Estimated by a model fitted to DFT

Sr(10-11) on a Ti5Se4(110) substrate by ML-predicted r2SCAN+rVV10 → separation work 1.1 J m⁻²
Pt(110) on a TaB2(10-11) substrate by ML-predicted r2SCAN+rVV10 → separation work 4.2 J m⁻²
Nb3Au(111) on a FePt(100) substrate by ML-predicted r2SCAN+rVV10 → separation work 4.98 J m⁻²
CaAg(010) on a tetragonal BaTiO3(100) substrate by ML-predicted r2SCAN+rVV10 (remark: this method failed a lab check: work of separation) → separation work 2.15 J m⁻²
I4/mmm TiAl3(101) on P42/mnm TiO2(100) by ML-predicted r2SCAN+rVV10 (remark: this method failed a lab check: work of separation) → separation work 2.39 J m⁻²
P-3m1 Ti2O(0001) on Pm-3n V3Ge(100) by ML-predicted r2SCAN+rVV10 → separation work 4.39 J m⁻²
P63/mmc Ti(0001) on F-43m GaSb(100) by ML-predicted r2SCAN+rVV10 (remark: this method failed a lab check: work of separation) → separation work 2.79 J m⁻²
ZrS2(0001) on a BaMg2Sb2(0001) substrate by ML-predicted r2SCAN+rVV10 → separation work 0.49 J m⁻²